A fitted model's guesses for possibly hypothetical materials (not calculations)

[ML-r2SCAN] CaAl₂As₂O₇ in #155: Froehlich coupling parameter of the electron polaron = 4.4
[ML-r2SCAN] Al₆PtAu in #200: negative ratio of transverse to axial strain = 0.293
[ML-r2SCAN] InGa₂ in #123: TD = 133 K
[ML-r²SCAN shifted to the HSE06 gap] RbCs2Al3F12 in R-3m: optical absorption coefficient for vertical transitions at a wavelength of 589 nm = 0.0 per μm